For ZnSc$_2$S$_{3.59}$Se$_{0.41}$, the room-temperature ML-estimated volume per atom is 20.9 Å³ per atom.